Estimates, from a fitted model

Each compound, then its ML-estimated forbidden gap [eV]
Te0.54O0.46: 1.93
La2Be2Se2O3: 3.29
ReMo2O9: 2.30
HfIrS4: 1.42
CsCd4Al5S12: 3.43
Cs0.95Li0.05AlO2: 6.30
AlPdBr4: 2.69
NaLuP0.8Zr1.2S6: 2.19